Predictions of a model fitted to DFT for materials that may not exist:

Calculations on Pd6Nb3HfCa2 [R3m, #160] with ML-r2SCAN meta-GGA yield a fraction of incident sunlight absorbed by an opaque specimen of 39 %. With ML-r2SCAN+rVV10, we obtain for SnH4 [P21/c] an AU of 1.5. Calculations on C8H24Cl3Nb4O4Pd [C2, #5] with ML-r2SCAN+rVV10 yield an amorphous limit of the lattice thermal conductivity of 0.80 W m⁻¹ K⁻¹. Calculations on Sn2ZnIr2Si [P63/mmc, #194] with ML-r2SCAN meta-GGA yield a spectral reflectance R(λ) at 550 nm of 45 %. Calculations on Cu6AlSc7Ca8Ge2 [Pmm2, #25] with ML-r2SCAN meta-GGA yield a real part of the dielectric function at 633 nm of -4. Calculations on Pm-3m MgPd(100) on P63cm YInO3(10-10) with ML-r2SCAN+rVV10 with HSE06 band edges (remark: this method failed a lab check) yield a Schottky barrier Φp of 3.3 eV. Calculations on Cu3NiO6 [C2/c, #15] with ML-r2SCAN+U shifted to the HSE06 gap yield a static index of refraction (electronic only) of 3.3. With ML-r2SCAN meta-GGA, we obtain for Sc4FeTi3 [P4/mmm] a smallest principal value of unscreened ħω_p of 2.0 eV. Calculations on VCo2Pt [R-3m] with ML-r2SCAN meta-GGA yield a ν of 0.26. Calculations on copper(II) gallate (CuGa2O4) [Cm, #8] with ML-r2SCAN+U yield a predicted hydrostatic deformation potential of the lowest direct gap (dE/d ln V) of 0.6 eV. With ML-r2SCAN meta-GGA, we obtain for W2BaSeO9 [P21, #4] a Young's modulus E of 85 GPa. With ML-r2SCAN+rVV10 with HSE06 band edges, we obtain for cubic GaN (110) grown on monoclinic ZrSe3 (001) a band offset CBM(GaN) − CBM(ZrSe3) of 1.8 eV. Calculations on Mn2Ge4O11 [R-3c, #167] with ML-r2SCAN + spin-orbit coupling yield a conduction band spin splitting parameter αc of 0.000 eV Å. With ML-r2SCAN meta-GGA, we obtain for Al3Fe2Ni10Se20 [P-3m1] a square root of the mean-square Fermi velocity of 2.1 ×10⁵ m/s. Calculations on RaFCl [P4/nmm] with ML-r2SCAN+rVV10 yield an ab-plane effective electron mass of 0.4 m0. With ML-r2SCAN+rVV10 with HSE06 band edges, we obtain for cubic LiH (100) grown on monoclinic Ba3P14 (010) a band offset CBM(LiH) − CBM(Ba3P14) of 1.8 eV.